Formula, Symmetry, Case, Functional, Remark, Result
amorphous Al80Sr20 oxynitride with 50% N, -, -, ML-r2SCAN with HSE06's shift, a learned potential made the glass; this method failed a lab check, predicted Tauc bandgap Eg 3.9 eV
"AlGaSb (68.75% Al)/AlSb heterostructure, coherently strained to (110)-oriented Al0.6875Ga0.3125Sb", -, -, ML-HSE06 + spin-orbit coupling, this method failed a lab check, VBO (first layer relative to the second layer) 0.2 eV
RbTaTeO6, "P2/c, monoclinic", "neutral oxygen vacancy, O-rich", ML-HSE, -, E_form 2.2 eV
BaZnSi(0001), "P63/mmc, hexagonal", -, ML-r²SCAN, -, E_vac − EF 1.4 eV
LaPd4Au3O12, P2/m, -, ML-HSE, -, predicted band-gap energy 0.0 eV
amorphous As0.2Sb0.13Te0.28S0.39, -, -, ML-r2SCAN+D3, a learned potential made the glass, formation energy 0.0 eV/atom
NdIn3V4O12, "Im-3, cubic", -, ML-r²SCAN, 4f levels left out, predicted band-gap energy 0.1 eV
HgGaRhSe4(110), "Imma, orthorhombic", -, ML-r²SCAN, -, ionization potential 5.4 eV